Learned estimates of DFT results for known or invented materials (not simulated directly)

Q: What does an ML model of the study of adsorption in HSE06+D4 (starting from r2SCAN's structures) give for the YBa2SbO6 (001) surface (space group P21/c)?
A: The HSE06-D4 adsorption energy of OH is 0.6 eV.

Task: estimate the ML-RPBE result for the Cr3O4 (10-10) surface (space group P63/m).
Answer: Ead of O using RPBE -0.7 eV

Task: estimate the ML model of the study of adsorption in HSE06 (starting from r2SCAN's structures) result for the TiRaO3 (210) surface (space group P4mm).
Answer: hybrid-DFT (HSE06) adsorption energy for *H 0.1 eV

Q: What does ML-RPBE give for the Sn3Ni2 (110) surface (space group I4/mmm)?
A: The Ead of O using RPBE is 0.9 eV.